1. Li2BeGeO4 (C222_1): ML-r2SCAN+rVV10 estimated band gap 5.16 eV
2. AgPd8Au3Se4(110) slab (F-43m): ML-r2SCAN work function 5.04 eV
3. amorphous (SiO2)0.831(P2O5)0.06(CaO)0.077(La2O3)0.033: ML-r2SCAN+rVV10 (remark: a learned potential made the glass) E-modulus 62 GPa
4. TiN(001) coating on Ta-terminated CuAl2-type Ta2B(001): ML-r2SCAN+rVV10 (remark: this method failed a lab check) work of separation 3.17 J m⁻²